1. Tl3CdF6 [P21/c]: ML-r2SCAN formation enthalpy -2.09 eV atom⁻¹
2. VZn2LaN [Cmcm]: ML-r2SCAN formation enthalpy -0.72 eV atom⁻¹